Values estimated by a neural network for known or invented materials (not calculations):

Calculations on a PaN(100)/Co<sub>2</sub>FeAl(111) stack with ML-r²SCAN+rVV10 (remark: this method failed a lab check) yield a work of interfacial separation of 3.91 J/m². Calculations on an Ag<sub>2</sub>BaGeS<sub>4</sub>(100)/LaBr<sub>3</sub>(10-10) stack with ML-r²SCAN+rVV10 (remark: this method failed a lab check) yield a work of interfacial separation of 0.31 J/m². With ML-r²SCAN+rVV10, we obtain for an YPt<sub>2</sub>(100)/Ba<sub>2</sub>ZnBi<sub>2</sub>(010) stack (remark: this method failed a lab check) a work of interfacial separation of 1.44 J/m². With ML-r²SCAN+rVV10, we obtain for a SrO(100)/NaHF<sub>2</sub>(11-20) stack (remark: this method failed a lab check) a work of interfacial separation of 0.53 J/m².